Machine-learning estimates, not calculations

Crystal, Space group, System, Theory, Result
alpha-Al2O3, R-3c, defect pair of an oxygen interstitial and a scandium dopant on an aluminum site (O(i)–Sc(Al)), ML-estimated HSE06 hybrid DFT, binding energy (positive if they attract) (Sc_Al(0) + O_i(-2) → Sc_Al–O_i(-2)) 0.93 eV
α-quartz SiO2, P3221, F on O's site next to S on O's site, ML-predicted HSE06 hybrid DFT, binding energy (positive if they attract) (F_O(+1) + S_O(+1) → F_O–S_O(+2)) -0.47 eV